Machine-learning estimates, not calculations

Crystal & Space group & Case & Functional & Migration barrier [eV] \\
\hline
fluorite-type NiSi$_{2}$ & - & migration of the Bi$_{\mathrm{Si}}$–V$_{\mathrm{Si}}$ pair & ML-r2SCAN meta-GGA & 1.99 \\
wurtzite GaN & - & migration of the Zr$_{\mathrm{Ga}}$–V$_{\mathrm{Ga}}$ pair, q = -2 & estimated HSE06 hybrid DFT & 2.46 \\
3C-SiC & - & migration of the Ti$_{\mathrm{Si}}$–V$_{\mathrm{Si}}$ pair, q = +1 & ML-HSE06 hybrid DFT & 6.17 \\
wurtzite BeO & - & diffusion of interstitial tungsten, q = 0 & surrogate HSE06 hybrid DFT & 1.84 \\
rhombohedral LaAlO$_{3}$ & - & diffusion of interstitial iron, q = +3 & ML-estimated r2SCAN meta-GGA & 2.11 \\
AlN & P63mc & Sb migration by the interstitial mechanism, wurtzite, charge +1 & surrogate HSE06 hybrid DFT & 1.63 \\
β-Si$_{3}$N$_{4}$ & - & diffusion of interstitial platinum, q = +2 & surrogate HSE06 hybrid DFT & 0.74 \\
zinc-blende InP & - & diffusion of interstitial titanium, q = +1 & ML-estimated r2SCAN meta-GGA & 1.33 \\
orthorhombic Si$_{2}$N$_{2}$O & - & diffusion of interstitial palladium, q = +2 & estimated HSE06 hybrid DFT & 0.57 \\
ZnS & F-43m & As migration by the vacancy mechanism, zinc-blende, on S's site, paired with a vacancy of S, charge -1 & ML-estimated r2SCAN meta-GGA & 2.6 \\
tetragonal SrTiO$_{3}$ & - & diffusion of interstitial zinc, q = 0 & surrogate HSE06 hybrid DFT & 1.17 \\
zinc-blende ZnSe & - & migration of the W$_{\mathrm{Zn}}$–V$_{\mathrm{Zn}}$ pair, q = +2 & ML-estimated r2SCAN meta-GGA & 2.03 \\